formula & space group & theory & mh* [mₑ] \\
\hline
trigonal RbCuTiS₃ & #147 & ML-DFT (r2SCAN) & 0.75 \\